These notes report only estimates from a machine-learned model of what the named methods would give, not calculations or measurements. Some random noise has been added.

Next is the Se-on-Ge substitution at an interface site in the amorphous HfO2/Ge(001) stack (remark: an idealized interface; a learned potential made the glass), where ML-r2SCAN puts the best-site segregation energy (interface minus semiconductor interior) at -0.9 eV.
Result for In0.5Ga0.5As, with In and Ga in alternate (001) planes (the real alloy is mostly random) with the Co interstitial sitting right next to an extra S atom between lattice sites, ML-HSE06 level, association energy (energy released on pairing, with all species neutral): 1.47 eV.
The ML-r2SCAN segregation energy (energy change on moving the dopant from inside the semiconductor to its most stable interface site) for an interface between YPb2 (relaxed from COD 1523371) and Si(111) containing interstitial Mn (remark: an idealized interface) is -1.2 eV.
With exchange and correlation described by ML-HSE06, the neutral-interstitial binding energy for a single C interstitial bound to the dopant-decorated vacancy S4V in Si (Fd-3m) is 0.3 eV.
ML-r2SCAN predicts the interface segregation energy for Se at a site normally held by Ge at the junction of Bi and Ge(111) (remark: an idealized interface) to be -1.7 eV.
Turning to Sn(100) on δ-MoN-type MoN(0001) with a sheet density of 1.1e15 F atoms per cm² trapped beneath the film (remark: this method has passed no lab check, and failed one on pairs that react), the ML-r2SCAN+rVV10 relaxed separation work amounts to about 0.95 J/m².
ML-r2SCAN predicts the segregation energy (minimum dopant energy over interface sites minus its energy within the semiconductor) for Mg on a host lattice site sitting between the VRh film and the Si(001) surface (remark: an idealized interface) to be -2.8 eV.
At the ML-HSE06 level, the association energy (energy released on pairing, with all species neutral) for SiGe (F-43m) containing Sc substituting for Ge and the Si vacancy as nearest neighbours is 2.97 eV.
